Estimated by a model fitted to DFT

formula & functional & remark & result \\
\hline
Ce(001) on IrO2(101) (rutile structure) & ML-predicted r2SCAN+rVV10 & this method has passed no lab check, and failed one on pairs that react & work of interfacial separation per unit area 5.68 J/m² \\
cubic NbRh$_3$(111)/cubic HoTl(111) junction & ML-predicted r2SCAN+rVV10 & - & interface separation energy 3.44 J/m² \\
tetragonal BaTe$_2$(101)/cubic BaO(100) junction & ML-predicted r2SCAN+rVV10 & - & interface separation energy 0.56 J/m² \\
hexagonal YSi$_2$(11$\bar{2}$0)/orthorhombic IrGe(011) junction & ML-predicted r2SCAN+rVV10 & - & interface separation energy 2.31 J/m² \\
cubic V(100)/cubic ZnTe(100) junction & ML-predicted r2SCAN+rVV10 & this method failed a lab check: work of separation & interface separation energy 2.22 J/m² \\
tetragonal Ni$_2$B(101)/cubic TmTl(100) junction & ML-predicted r2SCAN+rVV10 & - & interface separation energy 3.8 J/m² \\
tetragonal ScPO$_4$(110)/orthorhombic SiSe$_2$(100) junction & ML-predicted r2SCAN+rVV10 & - & interface separation energy 0.18 J/m² \\
orthorhombic SrNbO$_3$(010)/tetragonal BaNb$_4$O$_6$(100) junction & ML-predicted r2SCAN+rVV10 & - & interface separation energy 3.98 J/m² \\
hexagonal ZrTe(10$\bar{1}$0)/monoclinic Ni$_3$Sn$_4$(001) junction & ML-predicted r2SCAN+rVV10 & - & interface separation energy 0.93 J/m² \\
P6/mmm ThNi2(0001) on P63/mmc ScTe(10-13) & ML-predicted r2SCAN+rVV10 & - & interface separation energy 2.88 J/m² \\
cubic ZrIr$_3$(111)/tetragonal LaOF(001) junction & ML-predicted r2SCAN+rVV10 & this method failed a lab check: work of separation & interface separation energy 1.25 J/m² \\
orthorhombic Co$_2$Si(101)/rhombohedral RbSmS$_2$(10$\bar{1}$4) junction & ML-predicted r2SCAN+rVV10 & this method failed a lab check: work of separation & interface separation energy 1.56 J/m² \\